These calculated values have been blurred a little, so none is exact

Calculations on Ca_Ga-In_Ga in monoclinic gallia with approximate hybrid DFT (HSE06) yield a binding energy (positive if they attract) (between neutral defects) of -0.26 eV.
With approximate hybrid DFT (HSE06), we obtain for Mg_Si-H_i in 4H-carborundum a binding energy (positive if they attract) (between neutral defects) of 3.65 eV.
With approximate hybrid DFT (HSE06), we obtain for La_Hf-Sc_Hf in monoclinic hafnium dioxide (space group P2_1/c) (remark: the host may rearrange around La_Hf–Sc_Hf(0)) a binding energy (positive if they attract) (La_Hf(0) + Sc_Hf(0) → La_Hf–Sc_Hf(0)) of 1.13 eV.